Estimates from a network trained on simulations (not simulated directly)

LiGe<sub>2</sub>N<sub>3</sub> (010) (No. 44) was studied in ML-r2SCAN+rVV10, where its IP equals 5.7 eV.

In0.4375Al0.5625As/Al0.125Ga0.875As on GaAs(001) was studied in ML-HSE06+SOC (remark: this method failed a lab check), where its VBM of In<sub>0.4375</sub>Al<sub>0.5625</sub>As relative to Al<sub>0.125</sub>Ga<sub>0.875</sub>As equals -0.1 eV.